Compound  Space group  System  Functional  Remark  Result
trigonal Cr$_{24}$Zn$_2$Nb$_3$TiHf$_6$  #156  -  ML-r2SCAN  -  formation energy 0.13 eV per atom
amorphous germanium-tellurium-selenium (28 at.% Ge, 52 at.% Te and 20 at.% Se)  -  -  ML-r2SCAN+D3  a learned potential made the glass  formation energy 0.00 eV/atom
CuScTiO4  C2/m  (010) surface  an ML model of the study of adsorption in HSE06 (starting from r2SCAN's structures)  -  adsorption energy of H2O by HSE06 -0.77 eV
orthorhombic CaCo$_2$S$_4$  #74  -  ML-r2SCAN  -  estimated band gap 0.18 eV
Al2Ge  I4/mmm  Al migration by the interstitial mechanism, path: the easiest  ML-r2SCAN on a learned potential's paths  -  migration barrier 0.18 eV
TmAu(110) (Pm$\bar{3}$m)/tantalum borate (110) (I4$_1$/amd) contact  -  -  ML-r2SCAN+rVV10 with HSE06 band edges  this method failed a lab check; 4f levels left out  electron barrier 0.83 eV
β-Al1.5In0.25Ga0.25O3/β-AlIn0.5Ga0.5O3 on β-Ga2O3(010)  -  -  an ML model of a dielectric-dependent hybrid + spin-orbit coupling  this method failed a lab check  hole barrier from the first layer into the second -0.13 eV
NaSnNbO5  Pnma  (001) surface  ML-r2SCAN+rVV10  -  ionization energy 6.70 eV
tetragonal GaTi$_2$HfC(103) slab  #123  -  ML-r2SCAN  -  surface energy 2.27 J/m²
In dissolved in Au at 800 K  -  -  ML-r2SCAN  -  free energy of segregation to grain boundaries -0.24 eV
trigonal PtRu$_2$BiMnLa$_5$  #156  -  ML-r2SCAN  -  shear modulus 20.0 GPa
AlAs0.5625P0.4375/InAs0.0625P0.9375 on GaAs(001)  -  -  ML-HSE06 + spin-orbit coupling  this method failed a lab check  hole barrier from the first layer into the second -0.44 eV
Zr  P6/mmm  dilute Cu solute  ML-r2SCAN  -  heat of solution from its element 0.56 eV
tetragonal Ga$_4$PtNi  #123  -  ML-r2SCAN  -  shear modulus 32.6 GPa
I4/mmm Bi2O2Te(103) on R3c BaB2O4(11-20)  -  -  ML-r2SCAN+rVV10  this method failed a lab check  work of separation 0.77 J/m²
orthorhombic EuGeTeO$_6$  #22  -  ML-r2SCAN  -  formation energy -1.90 eV per atom
amorphous germanium-tellurium-sulfur (49 at.% Ge, 38 at.% Te and 13 at.% S)  -  -  ML-r2SCAN+rVV10  a learned potential made the glass  formation energy 0.01 eV/atom
interface of AlGaP (31.25% Al) with InGaAs (50% In), coherently strained to (001)-oriented GaAs$_{0.9375}$Sb$_{0.0625}$  -  -  ML-HSE06 + spin-orbit coupling  this method failed a lab check  electron barrier from the first layer into the second -0.33 eV
triiron silicide in contact with silicon(111), with interfacial Sn  -  -  ML-r2SCAN  -  interface energy 1.73 J/m²
ScNiSi on 3C-SiC(110)  -  -  ML-r2SCAN with HSE06 band edges  this method failed a lab check  electron barrier 0.55 eV
triclinic KSeTe$_4$  #2  -  ML-HSE06  -  estimated band gap 0.78 eV
Zr on β-Ga2O3(001)  -  -  ML-r2SCAN with HSE06 band edges  this method failed a lab check  electron barrier -0.02 eV
Si/In0.25Al0.75As0.875P0.125 on InAs0.5P0.5(001)  -  -  ML-HSE06 + spin-orbit coupling  this method failed a lab check  electron barrier from the first layer into the second 0.88 eV
hexagonal ZnIrCa  #193  -  ML-r2SCAN  -  formation energy -0.41 eV per atom